Estimates from a network trained on simulations (not calculations):

- Ti$_6$RuRh in P2/m, No. 10: ML-DFT (r2SCAN) width of hyperbolic range 0.00 eV
- Sr$_7$Zn$_7$GaCoGe$_9$ in P$\bar{6}$m2, No. 187: ML-DFT (r2SCAN) interband ε2 (2 eV) 16
- NaCaFe2Ga4O12 in P1: ML-r2SCAN+U shifted to the HSE06 gap birefringence at long wavelengths 0.4
- Sr$_3$Lu$_2$O$_6$ in P4$_3$2$_1$2, No. 96: ML-DFT (r2SCAN) total infrared intensity 7242 km/mol